Machine-learning estimates, not calculations

Formula & Functional & Work of separation [J/m²] \\
\hline
MgRh$_2$O$_4$(100) covered by neodymium diselenide (100) & ML-predicted r2SCAN+rVV10 & 2.36 \\